CaTi(PO₄)₂ [#11] by ML-r²SCAN+U → predicted least direct gap slope with log volume -0.80 eV